Calculated results with some random noise added

approximate HSE06 gives Si on C's site next to interstitial N in 4H-SiC (remark: Si_C–N_i can rearrange into a lower defect; N_i can rearrange into a lower defect) a defect-pair binding energy for Si_C(0) + N_i(+1) → Si_C–N_i(+1) of 1.06 eV.
approximate HSE06 predicts that the Ba_Hf-Zr_Hf complex in monoclinic HfO2 (space group P21/c) (remark: the host may rearrange around Ba_Hf–Zr_Hf(0); the host may rearrange around Ba_Hf(0)) has a binding energy (positive if they attract) (Ba_Hf(0) + Zr_Hf(0) → Ba_Hf–Zr_Hf(0)) of -0.45 eV.